These notes report only estimates from a machine-learned model of what the named methods would give, not calculations or measurements. Some random noise has been added.

Method: estimated HSE06; property: pair binding energy (energy of the isolated neutral defects minus that of the neutral pair); structure: Sr substituting for Ge and a single Au interstitial side by side in SiGe (F-43m); value: 2.37 eV.
With exchange and correlation described by estimated HSE06, the capture energy (drop in energy on adding one neutral interstitial to the neutral cluster) for a cluster of two Ge substituted next to a vacancy in Si after capturing the Au_i defect is 5.4 eV.
Result for SiGe, ordered as zinc blende (the real alloy is random) containing the Zr_i defect and the Ag-on-Ge substitution as nearest neighbours, estimated HSE06 level, neutral binding energy (referenced to the two isolated neutral defects, positive if pairing is favoured): about 2.06 eV.
Modelling interstitial Cl next to one P atom in place of a host Ge atom in Ge (Fd-3m) with estimated HSE06, one finds that the pair binding strength (energy by which the neutral pair lies below its separate neutral constituents) is -0.2 eV.
For the neutral-pair binding energy for the Cl interstitial adjacent to the vanadium-on-Si substitution in Si (Fd-3m), the estimated HSE06 value is 1.7 eV.
Method: estimated HSE06; property: pair binding energy (energy of the isolated neutral defects minus that of the neutral pair); structure: W on the Ge sublattice immediately neighbouring an interstitial N atom in Ge; value: about 2.90 eV.
Using estimated HSE06, we find that the incremental binding energy (separate cluster and interstitial minus the combined complex, all neutral) for an extra C atom between lattice sites added to a complex of one vacancy and two Si on adjoining lattice sites in germanium is 5.0 eV.
Estimated HSE06 neutral-pair binding energy (positive when the pair is more stable than its separate neutral parts) for interstitial vanadium and Be at a site normally held by Si on neighbouring sites in silicon: 2.5 eV.
Next is a vacant site bordered by one N and one B in substitutional positions in silicon, where estimated HSE06 puts the total neutral-cluster binding energy at 3.2 eV.
Question: For a dopant-vacancy complex of composition S4V in Ge (Fd-3m) after capturing an interstitial Al atom (remark: all defects neutral), what is the interstitial-to-cluster binding energy in estimated HSE06? Answer: 2.48 eV.
Entry for a single S2Se2V defect in Si: estimated HSE06 total neutral-cluster binding energy = 10.7 eV.
